Estimates for ideal, clean interfaces

Mo(110) (Im-3m)/AuSn4(001) (Ccce) | ML-estimated r²SCAN+rVV10 | work of separation per unit area: 2.93 J/m²
Hf(10-11) (P63/mmc)/Ba2ZrO4(001) (I4/mmm) | ML-estimated r²SCAN+rVV10 (remark: this method failed a lab check: work of separation) | work of separation per unit area: 1.67 J/m²
Pb(001) on Zr-ended CaZrO3(010) (orthorhombic perovskite structure) | ML-estimated r²SCAN+rVV10 (remark: this method failed a lab check: a work of adhesion's change between two substrates) | interface separation energy: 0.54 J/m²
LiPd(0001) (P-6m2)/Ni3N(10-11) (P6322) | ML-estimated r²SCAN+rVV10 | work of separation per unit area: 3.02 J/m²
MoN(10-10) (P63mc)/BaZnF4(010) (Cmc21) | ML-estimated r²SCAN+rVV10 (remark: this method failed a lab check: work of separation) | work of separation per unit area: 0.86 J/m²
R-3m AgScO2(01-12) on P21/c TaON(11-1) | ML-estimated r²SCAN+rVV10 | work of separation per unit area: 1.69 J/m²
P4/nmm BiOI(001) on I4/mmm XeF2(101) | ML-estimated r²SCAN+rVV10 | work of separation per unit area: 0.12 J/m²
Ta(110) on TiSi2(001) (C49 structure) | ML-estimated r²SCAN+rVV10 (remark: this method has passed no lab check, and failed one on pairs that react) | interface separation energy: 4.55 J/m²
MnPt(001) (P4/mmm)/SrHg(100) (Pm-3m) | ML-estimated r²SCAN+rVV10 | work of separation per unit area: 2.61 J/m²
OsO2(101) with a La(111) overlayer | ML-estimated r²SCAN+rVV10 (remark: this method has passed no lab check, and failed one on pairs that react) | interface separation energy: 4.38 J/m²
NdHg(111) (Pm-3m)/Ta2C(01-11) (P-3m1) | ML-estimated r²SCAN+rVV10 | work of separation per unit area: 2.38 J/m²
RhTe(10-11) (P63/mmc)/TaN(10-10) (P-6m2) | ML-estimated r²SCAN+rVV10 | work of separation per unit area: 1.25 J/m²